A fitted model's guesses.

ML-r²SCAN run on HfNi4Sn (F-43m) finished: DOS(EF) = 0.80 per eV per atom
ML-r²SCAN run on Y2Mg5Zr3Co10 (#123) finished: DOS(EF) = 0.348 per eV per atom
ML-r²SCAN+rVV10 run on Ag2CuSnSe3O (Cm) finished: DOS(EF) = 0.471 per eV per atom
ML-r²SCAN+rVV10 run on TiTaBi2 (#12) finished: DOS(EF) = 0.474 per eV per atom
ML-r²SCAN run on Hf2Ni4ZnIn (#164) finished: DOS(EF) = 0.646 per eV per atom
ML-r²SCAN+rVV10 run on CuAuGe2Se4 (#31) finished: DOS(EF) = 0.185 per eV per atom
ML-r²SCAN run on Ba2TaNi2Ge7Rh (Cm) finished: DOS(EF) = 0.404 per eV per atom
ML-r²SCAN run on AgLaPt6 (P4/mmm) finished: DOS(EF) = 0.85 per eV per atom
ML-r²SCAN run on ScCuIn6 (P4/mmm) finished: DOS(EF) = 0.406 per eV per atom
ML-r²SCAN run on SrAu2Sn2 (#12) finished: DOS(EF) = 0.362 per eV per atom
ML-r²SCAN run on Sc3NbRh4 (#123) finished: DOS(EF) = 0.615 per eV per atom
ML-r²SCAN run on WPd8 (I4/mmm) finished: DOS(EF) = 0.630 per eV per atom